| crystal | space group | method | birefringence at 589 nm |
|---|---|---|---|
| monoclinic BaYbSn2F13 | P2/c | ML-r²SCAN shifted to the HSE06 gap | 0.0097 |